Predictions of a model fitted to DFT for known or invented materials.

[ML-r²SCAN+rVV10] ZnSiAs2 (I-42d), (110) surface: ionization potential (IP) = 5.39 eV
[ML-r2SCAN] K2S2O5 (P21/m), (101) surface: ionization potential (IP) = 5.29 eV
[ML-r2SCAN] Cs2AuGe (I-42m, no. 121), (110) surface plane: ionization potential (IP) = 1.95 eV
[ML-r2SCAN] Cu2TiO4 (P1, no. 1), (001) surface plane: ionization potential (IP) = 6.08 eV
[ML-r²SCAN+rVV10] As(N3)Cl4 (P21/c, no. 14), (11-1) surface plane: ionization potential (IP) = 7.76 eV
[ML-r²SCAN+rVV10] MgAl2SnN4 (Pmn21, no. 31), (100) surface plane: ionization potential (IP) = 5.21 eV
[ML-r2SCAN] Pd2As2O7 (C2/c, no. 15), (001) surface plane: ionization potential (IP) = 6.59 eV
[ML-r²SCAN+rVV10] TlErTe2 (R-3m, no. 166), (10-11) surface plane (remark: 4f levels left out): ionization potential (IP) = 4.49 eV
[ML-r2SCAN] Pb4Sn2TaAsO13 (P21, no. 4), (001) surface plane: ionization potential (IP) = 6.21 eV
[ML-r²SCAN+rVV10] Ba4SrAs4 (Cmce, no. 64), (100) surface plane: ionization potential (IP) = 3.81 eV
[ML-r2SCAN] Sm3FeAlS7 (P63), (10-10) surface (remark: 4f levels left out): ionization potential (IP) = 4.86 eV
[ML-r2SCAN] Ca2Sr3Ge2N6 (C2/c, no. 15), (110) surface plane: ionization potential (IP) = 2.70 eV
[ML-r2SCAN] Cd2SnSiAs4 (I-4, no. 82), (100) surface plane: ionization potential (IP) = 5.05 eV
[ML-r2SCAN] ZnBe2N2 (R3m, no. 160), (13-41) surface plane: ionization potential (IP) = 4.38 eV
[ML-r²SCAN+rVV10] Si2Ag2HgGeTe6O4 (Imm2, no. 44), (100) surface plane: ionization potential (IP) = 5.25 eV
[ML-r2SCAN] ordered Cd0.25Zn0.75S (I-42m, no. 121), (001) surface plane: ionization potential (IP) = 6.03 eV